All values below are estimates from a machine-learned model of what the named method would give, not calculations or measurements. Some random noise has been added.

Density functional theory with surrogate DFT-HSE06 puts the binding energy of the complex (neutral pair from neutral constituents, positive if bound) for the B_{i}–Zr_{W} center in tungstenite (tungsten(IV) sulfide) (P63/mmc) at 1.9 eV.
For a system consisting of titanium at an interstitial site at the junction of AuGa and SiGe(100) (remark: an idealized interface), the surrogate DFT-r2SCAN segregation energy (energy change on moving the dopant from inside the semiconductor to its most stable interface site) is -1.5 eV.
The minimum segregation energy (interface minus semiconductor interior, at the most favourable site) that surrogate DFT-r2SCAN assigns to beryllium occupying one Si site at the interface of Si(100) with an overlayer of Gd (remark: an idealized interface) is -2.13 eV.
In the surrogate DFT-HSE06 description of the Fe–Mn complex (Fe(i)–Mn(i)) in germanium, the E_b for neutral pair from neutral constituents (isolated defects minus complex) is about 2.1 eV.
Surrogate DFT-HSE06 puts the binding energy (positive = bound) for neutral pair from neutral constituents for an arsenic atom occupying a gallium lattice site complexed with a molybdenum interstitial defect in wurtzite gallium mononitride at 1.9 eV.
The surrogate DFT-HSE06 number for the binding energy E_b for neutral pair from neutral constituents (positive if bound) of Fe on Ce's site next to P on O's site in ceria (CeO2) (Fm-3m) is 5.2 eV.
The surrogate DFT-HSE06 value of the complex binding energy (neutral pair from neutral constituents, energy released on pairing) for Na on La's site next to interstitial F in rhombohedral LaAlO3 (R-3c) is 0.95 eV.
For La on Si's site next to P on Ge's site in zinc-blende SiGe (F-43m, an ordered alloy), the pairing energy (neutral pair from neutral constituents, positive if bound) expected from surrogate DFT-HSE06 is about 2.0 eV.
The surrogate DFT-HSE06 value of the binding energy (positive if they attract) (between neutral defects) for the (S_Si + Mg_Si) complex in silicon-I is 2.77 eV.
What does surrogate DFT-HSE06 give for the binding energy (positive if they attract) (between neutral defects) of As substituting for Ge next to Fe substituting for Si in zinc-blende Si0.5Ge0.5 (F-43m, ordered alloy structure)? 2.01 eV.
The surrogate DFT-r2SCAN data give the separation energy per unit area (after relaxation, impurity kept on the side that minimizes the energy) for the Sb(0001)/X1 oxyorthosilicate-structured La₂SiO₅(100) boundary decorated with titanium at an areal density of 13.3 nm^-2 (remark: not checked against measurements) as 0.28 J/m².
In this work, the binding energy of the complex for neutral defects (isolated defects minus complex) for an Ag$_{i}$-Co$_{i}$ pair in zincblende Si$_{0.5}$Ge$_{0.5}$ (ordered alloy) at the surrogate DFT-HSE06 level is 0.84 eV.
When the AgMg(110)/α-MoB-structured MoB(112) boundary decorated with 1.3e15 atoms/cm² of carbon (remark: this method has passed no lab check, and failed one on pairs that react) is treated with surrogate r2SCAN+rVV10, the relaxed adhesion energy (work per area to split the interface, minimized over which surface keeps the impurity) is 1.97 J/m².
We consider the complex formed by Sc replacing Si and Li replacing Ge in zinc blende Si0.5Ge0.5 (modeled as an ordered alloy), for which the surrogate DFT-HSE06 association energy (energy released on pairing) for neutral defects is 3.1 eV.
Question: For an interface holding carbon at a coverage of 0.80 ML between Al₃Sc(111) and FeB-structured TiSi(001) (remark: this method has passed no lab check, and failed one on pairs that react), what is the relaxed work of adhesion in surrogate r2SCAN+rVV10? Answer: 2.3 J/m².
When the NiSb/Ge(100) interface with an interstitial chromium atom (remark: an idealized interface) is treated with surrogate DFT-r2SCAN, the segregation energy is -2.36 eV.
Turning to diamond cubic Si (Fd-3m) containing an interstitial niobium atom attached to a vacant site bordered by one Bi in substitutional positions, the surrogate DFT-HSE06 neutral-interstitial binding energy amounts to 2.5 eV.
